Estimates for ideal, clean interfaces

TaP(103)/TiO(001) stack
functional: surrogate r²SCAN+rVV10
ideal work of separation (W_sep): 2.37 J/m2